Properties predicted by machine learning for possibly hypothetical materials

ML-HSE06 gives Ga-site Mg in Ga2InAs3 [Cc, No. 9] (remark: further charges may be stable) an acceptor ionization energy (0/-) of 0.0 eV.